# Estimates from a network trained on simulations for possibly hypothetical materials (not first-principles results)

Sr10Ge5Te8Se12 in P-1 by ML-r2SCAN+rVV10 => electron effective mass me* along the c direction 0.62 m_0
GaCrTiO6 in P42nm by ML-r2SCAN+U shifted to the HSE06 gap => optical absorption edge at 10 μm⁻¹ (direct transitions only) 1.73 eV
BaHCl3 in P2_1/c by ML-r2SCAN+rVV10 => total magnetic moment per atom 0.000 μB per atom
Sr3Cr6Ga8Ni18O44 in P-1 by ML-r2SCAN+U shifted to the HSE06 gap => estimated absorption onset relative to the band gap 0.072 eV
K2NaVCl6 in Fm-3m, at 300 K by ML-r2SCAN+U+rVV10 => median lifetime of heat-carrying phonons 1.44 ps
MgGaVO4 in P4122 by ML-r2SCAN+U => single-crystal elastic constant C12 102 GPa
Pnma IrGe(001) on R-3m Bi3Se4(0001) by ML-r2SCAN+rVV10 => V_CPD -0.03 eV
Mg2VN3 in Cmc2_1 by ML-DFT (r2SCAN) => hole polaron effective mass 2.87 m_0
Pd2MnFe in Fm-3m by ML-DFT (r2SCAN) => average imaginary part of the interband relative permittivity (800–2500 nm) 23.2
Ba2CaWO6 in Fm-3m, (100) surface by ML-DFT (r2SCAN) => occupied surface-state level above the bulk VBM 0.305 eV
lanthanum selenate in R-3c by ML-DFT (r2SCAN) => lattice vibrational free energy at 1000 K -276 meV per atom
ordered W0.5Mo0.5Se2 in Cmm2, europium substitutional on tungsten, in the growth that favours it most by ML-r2SCAN+rVV10 with HSE06 band edges (remark: further charges may be stable) => energy of formation for net charge +1 with the electron chemical potential at the VBM 3.69 eV
Pd6In2Sn in P-3m1 by ML-DFT (r2SCAN) => ε2 at 0.75 eV excluding the intraband (Drude) term 33.6
La8MnCo2Pd2 in Cmmm by ML-DFT (r2SCAN) => volume per atom 28.9 Å³ per atom
Zr2MnFeCoSi2Ru in Pc by ML-DFT (r2SCAN) => modulus of elasticity in tension 227 GPa
Cs3(SeO4)F in P-43m by ML-DFT (r2SCAN) => atomisation energy per atom 3.64 eV/atom
Fe2Co2CuIrAl2 in P-4m2 by ML-DFT (r2SCAN) => interconnect figure of merit ρλ 13.7 ×10⁻¹⁶ Ω m²
Ca2NiRh4Ga3 in P-4m2 by ML-DFT (r2SCAN) => modulus of hydrostatic compression 118 GPa
Ge2RuGa3 in P6_3/mmc by ML-DFT (r2SCAN) => Debye temperature (ΘD) 356 K
Eu4IrTeS2 in P2/m by ML-r2SCAN+rVV10 => R at the reflectance dip 23.2 %
CuAl4O7 in Cmcm by ML-r2SCAN and HSE06 => frequency of the strongest IR mode 638 cm^-1
Na4Zn3V3O12Cl in P6_3 by ML-r2SCAN shifted to the HSE06 gap => estimated absorption onset relative to the band gap 0.008 eV
a-Si7H3 (1.842 g/cm3) by ML-r2SCAN+rVV10 (remark: a learned potential made the glass) => bond length averaged over all bonds 2.363 Å
SrCuMg(AsO4)2 in P-1 by ML-DFT (r2SCAN) => ΔE to next VB (same spin) 0.206 eV
Ca5Sr4Ir4 in I4/m by ML-DFT (r2SCAN) => interconnect figure of merit ρλ 40.0 ×10⁻¹⁶ Ω m²
Sr3Fe2Al2I16 in Pmmm by ML-r2SCAN shifted to the HSE06 gap => optical birefringence at 589 nm 0.044
ordered CoAl0.8Ga0.2 in P4/mmm by ML-DFT (r2SCAN) => single-crystal elastic constant C33 303 GPa
FrKPdF6 in P3m1 by ML-r2SCAN shifted to the HSE06 gap => optical absorption edge at 10 μm⁻¹ (direct transitions only) 5.65 eV
Y3Al2NiGePd2 in P1 by ML-DFT (r2SCAN) => ε′(633 nm) 1.5
UHg in Pm-3m by ML-DFT (r2SCAN) => absorption cross section per unit volume of a small sphere in water from 400 to 700 nm 17.1 μm²/μm³
AgCuHgSiS4 in I-4, magnesium substitutional on copper by ML-r2SCAN with HSE06 band edges (remark: further charges may be stable) => (+/0) level's depth below the conduction band minimum 0.03 eV
BaIrAl4Si2 in P4/mmm by ML-DFT (r2SCAN) => ε2 at 1 eV excluding the intraband (Drude) term 25.3